Machine-learned estimates follow: all values approximate what the named method would give, and none is a calculation or measurement. Some random noise has been added.

With ML-r2SCAN, the work of separation (relaxed, with the impurity staying on whichever surface gives the lower energy) for the Pb(111)-on-Ta-ended 211 MAX-type Ta2AlC(0001) interface carrying 4.1e14 atoms/cm² of C (remark: not checked against measurements) is 1.7 J/m².
In this work, the segregation energy (minimum dopant energy over interface sites minus its energy within the semiconductor) for an interface between CaAl2 (relaxed from COD 1010450) and Si(111) containing substitutional In (remark: an idealized interface) at the ML-r2SCAN level is -1.9 eV.
Applied to La at a site normally held by C paired with a single vanadium interstitial at nearest-neighbour distance in C (remark: all defects neutral), ML-HSE06 gives the defect-pair binding energy as about 5.46 eV.
Result for Ag(001)/HfC(001) (rock salt structure) with N at an areal density of 11.2 nm^-2 between film and substrate (remark: this method has passed no lab check, and failed one on pairs that react), ML-r2SCAN+rVV10 level, work of separation (relaxed separated slabs minus the joined interface, per unit area, with the impurity on its preferred side): 1.5 J/m².
For the In(101)/Hf-ended aluminium diboride-type HfB2(0001) boundary decorated with Mn at 3/4 monolayer coverage (remark: not checked against measurements), ML-r2SCAN gives the relaxed film-substrate work of separation as 2.72 J/m2.
